Machine-learning estimates, not calculations

Task: estimate the surrogate r2SCAN+rVV10 result for a film of TaB2(0001) on KO(111) (remark: this method failed a lab check: work of separation).
Answer: interface separation energy 0.75 J m⁻²